# Values estimated by a neural network for possibly hypothetical materials (not first-principles results)

With ML-HSE06, we obtain for RbZnPO₄ (rubidium zinc phosphate) in P2₁ a static relative permittivity of 7.